| Crystal | Method | Remark | Conduction band offset of the second layer with respect to the first layer [eV] |
|---|---|---|---|
| interface of β-Al0.5In0.5GaO3 with β-(Al0.125Ga0.875)2O3, strained to β-Ga2O3 (−201) | an ML model of a dielectric-dependent hybrid + SOC | this method failed a lab check | 0.07 |
| interface of β-(Al0.375Ga0.625)2O3 with β-Al1.25In0.5Ga0.25O3, strained to β-Al0.25In0.5Ga1.25O3 (010) | an ML model of a dielectric-dependent hybrid + SOC | this method failed a lab check | -0.20 |
| β-Al1.5In0.5O3/β-Al0.5Ga1.5O3 on β-Al0.5Ga1.5O3(010) | an ML model of a dielectric-dependent hybrid + SOC | this method failed a lab check | -0.27 |
| interface of Sr0.5Ca0.5Zr0.75Sn0.25O3 with Ba0.5Sr0.5HfO3, strained to SrZr0.75Sn0.25O3 (001) | an ML model of a dielectric-dependent hybrid + SOC | this method failed a lab check | -0.17 |